Surrogate-model predictions

rutile SnO2, Fe_Sn-Nb_Sn pair
functional: estimated HSE06
binding energy with pair and constituents neutral: 0.23 eV

wurtzite GaN, nearest-neighbor pair of Mn on the Ga site and As on the Ga site
functional: ML-HSE06
energy released by the reaction As_Ga(+2) + Mn_Ga(0) → As_Ga–Mn_Ga(+2): 0.27 eV

crystalline InGaZnO4, with Ga and Zn ordered in rows, Al on Zn's site next to Nb on Ga's site
functional: ML-HSE06
neutral complex dissociation energy: -0.54 eV

α-quartz SiO2, nearest-neighbor pair of substitutional Zr on the Si sublattice and a Sr atom occupying a Si site
functional: surrogate HSE06
defect-pair binding energy for Sr_Si(-2) + Zr_Si(0) → Sr_Si–Zr_Si(-2): 0.1 eV